1. Y8Zn3 [No. 148]: ML-DFT (r2SCAN) plasma frequency 1.33 eV
2. ScNbB3 [Cmcm]: ML-DFT (r2SCAN) plasma frequency 4.39 eV